Values estimated by a neural network for materials that may not exist (not calculations):

When the (110) surface of Nb3FeRu2 [Cmmm] is calculated with ML-RPBE, the N adsorption energy (RPBE) is -1.79 eV.
We ran ML-r2SCAN+rVV10 on Nd10CuAgTe8 [P6/mmm] and found that its bulk modulus B is 63 GPa.
When Sn on P's site in MgSnP2 [I-42d] is calculated with an ML model of the study of a defect (r2SCAN, against HSE06's band edges) (remark: further charges may be stable), the defect formation energy for a midgap Fermi level, minimized over the allowed atomic chemical potentials is 1.89 eV.
When the WO3(001) (P4/nmm)/CaO(100) (Fm-3m) heterojunction is calculated with ML-r2SCAN+rVV10 with HSE06 band edges, the valence-band offset (film minus the substrate) is -1.57 eV.
We ran ML-r2SCAN on the (120) surface of ScVB4 [Pbam] and found that its E_surf is 2.80 J/m^2.
We ran ML-r2SCAN+rVV10 with HSE06 band edges on the MnTe(11-20) (P6_3/mmc)/CaTe(100) (Fm-3m) heterojunction and found that its valence-band offset (film minus the substrate) is 0.48 eV.
We ran ML-r2SCAN on YPd2Au2Zn [Cmmm] and found that its modulus of rigidity is 43.6 GPa.
When the (100) surface of Y2GeO5 [Cmcm] (from the bulk band edges) is calculated with ML-r2SCAN, the ionization potential (IP) is 5.85 eV.